Estimated by a model fitted to DFT

NbO (110) (niobium monoxide structure) with an Ir (111) overlayer
functional: ML-r2SCAN+rVV10
remark: this method has passed no lab check, and failed one on pairs that react
work of separation: 3.7 J/m²

film of MoP₂ (010) (Cmc2₁) on MgCN₂ (011̄2) (R3̄m)
functional: ML-r2SCAN+rVV10
remark: this method failed a lab check: work of separation
work of separation: 0.6 J/m²

film of Nb₃Sn (100) (Pm3̄n) on SmSF (001) (P4/nmm)
functional: ML-r2SCAN+rVV10
remark: this method failed a lab check: work of separation
work of separation: 2.1 J/m²

film of NbN (101̄0) (P6̄m2) on NbBO₄ (110) (I4₁/amd)
functional: ML-r2SCAN+rVV10
remark: this method failed a lab check: work of separation
work of separation: 0.7 J/m²

film of SrPd₅ (101̄0) (P6/mmm) on AlB₂ (0001) (P6/mmm)
functional: ML-r2SCAN+rVV10
work of separation: 4.5 J/m²

film of PdCoO₂ (0001) (R3̄m) on Sc₃InN (110) (Pm3̄m)
functional: ML-r2SCAN+rVV10
work of separation: 5.1 J/m²

film of Cu₃TaTe₄ (110) (P4̄3m) on UO₃ (110) (Pm3̄m)
functional: ML-r2SCAN+rVV10
work of separation: 0.8 J/m²

film of PdHg (101) (P4/mmm) on Pr₂O₂S (0001) (P3̄m1)
functional: ML-r2SCAN+rVV10
remark: this method failed a lab check: work of separation
work of separation: 0.8 J/m²

Mo₂C (110) (ζ-Fe2N structure) with a Pd (111) overlayer
functional: ML-r2SCAN+rVV10
remark: this method has passed no lab check, and failed one on pairs that react
work of separation: 4.2 J/m²

film of ZrGe (010) (Pnma) on Ca₂Ta₂O₇ (110) (Fd3̄m)
functional: ML-r2SCAN+rVV10
remark: this method failed a lab check: work of separation
work of separation: 1.1 J/m²

film of PrHg (111) (Pm3̄m) on TbMg (111) (Pm3̄m)
functional: ML-r2SCAN+rVV10
work of separation: 2.5 J/m²

film of Hf₂Te (100) (C2/m) on Ba₂OTe (001) (P4/nmm)
functional: ML-r2SCAN+rVV10
remark: this method failed a lab check: work of separation
work of separation: 0.6 J/m²

Fddd TiSi2(001) on P63/mmc Li3P(0001)
functional: ML-r2SCAN+rVV10
remark: this method failed a lab check: work of separation
work of separation: 0.9 J/m²

film of Y₂C (101̄4) (R3̄m) on HfSi₂ (010) (Cmcm)
functional: ML-r2SCAN+rVV10
work of separation: 3.6 J/m²

film of Co₂Si (001) (Pnma) on Si₂N₂O (110) (Cmc2₁)
functional: ML-r2SCAN+rVV10
remark: this method failed a lab check: work of separation
work of separation: 2 J/m²

YVO₄ (110) (zircon structure) with a Cu₃Au (111) overlayer
functional: ML-r2SCAN+rVV10
remark: this method failed a lab check: a work of adhesion's change between two substrates
work of separation: 0.7 J/m²

P63/mmc Hf2S(10-12) on I4/mcm Zr2Si(101)
functional: ML-r2SCAN+rVV10
work of separation: 3.3 J/m²

Imma Ca3GeO(121) on R-3m AgInO2(01-12)
functional: ML-r2SCAN+rVV10
work of separation: 1.8 J/m²

film of In₂Si₂O₇ (010) (C2/m) on Ba₂ZnN₂ (110) (I4/mmm)
functional: ML-r2SCAN+rVV10
work of separation: 2 J/m²

film of Os (101̄1) (P6₃/mmc) on Co₃O₄ (111) (Fd3̄m)
functional: ML-r2SCAN+rVV10
remark: this method failed a lab check: work of separation
work of separation: 3.4 J/m²

film of W₅Si₃ (110) (I4/mcm) on TaSi₂ (101̄0) (P6₄22)
functional: ML-r2SCAN+rVV10
work of separation: 4.1 J/m²

film of CoSi (110) (P2₁3) on CoO (100) (Fm3̄m)
functional: ML-r2SCAN+rVV10
remark: this method failed a lab check: work of separation
work of separation: 1.4 J/m²

Fm-3m Au(110) on P4/mbm V3B2(110)
functional: ML-r2SCAN+rVV10
work of separation: 4.3 J/m²

film of TiC (100) (Fm3̄m) on AuSn₄ (110) (Ccce)
functional: ML-r2SCAN+rVV10
work of separation: 1.5 J/m²